tetragonal Al6CaPt in P4/mmm, tetragonal by ML-r²SCAN -> absorptance averaged over the solar spectrum in the opaque limit 39.4 %
tetragonal Ir4PdY5 in P4/mmm, tetragonal by ML-r²SCAN -> absorptance averaged over the solar spectrum in the opaque limit 36.5 %
orthorhombic CaCu3Mg in Cmcm, orthorhombic by ML-r²SCAN -> absorptance averaged over the solar spectrum in the opaque limit 23.0 %
monoclinic Cu7Ge4Sr3 in C2/m, monoclinic by ML-r²SCAN -> absorptance averaged over the solar spectrum in the opaque limit 45.3 %
Ni7Ge2Si in I4/mmm by ML-r²SCAN -> absorptance averaged over the solar spectrum in the opaque limit 36.6 %
tetragonal CoHf2 in I4/mcm, tetragonal by ML-r²SCAN -> absorptance averaged over the solar spectrum in the opaque limit 39.2 %
rhombohedral La8P3S4Se in R-3m, rhombohedral by ML-r2SCAN+rVV10 -> absorptance averaged over the solar spectrum in the opaque limit 53.1 %
tetragonal BaGa2Pb2 in P4/nmm, tetragonal by ML-r2SCAN+rVV10 -> absorptance averaged over the solar spectrum in the opaque limit 37.6 %
hexagonal GeSb2Ti6 in P-62m, hexagonal by ML-r²SCAN -> absorptance averaged over the solar spectrum in the opaque limit 44.1 %
tetragonal Nb2RuSi2 in P4/mbm, tetragonal by ML-r²SCAN -> absorptance averaged over the solar spectrum in the opaque limit 45.1 %
tetragonal CuSi2TbV in I-4m2, tetragonal by ML-r²SCAN -> absorptance averaged over the solar spectrum in the opaque limit 49.4 %
rhombohedral Ca3ORh8 in R3m, rhombohedral by ML-r²SCAN -> absorptance averaged over the solar spectrum in the opaque limit 30.1 %
orthorhombic AlBi2In8 in Immm, orthorhombic by ML-r²SCAN -> absorptance averaged over the solar spectrum in the opaque limit 17.4 %
cubic Al4Ca3Pt4 in I-43m, cubic by ML-r²SCAN -> absorptance averaged over the solar spectrum in the opaque limit 38.1 %
tetragonal AlInNi2Ti4 in P4/mmm, tetragonal by ML-r²SCAN -> absorptance averaged over the solar spectrum in the opaque limit 45.3 %
La4Zr3Al6Ni10Au3 in F-43m by ML-r²SCAN -> absorptance averaged over the solar spectrum in the opaque limit 42.9 %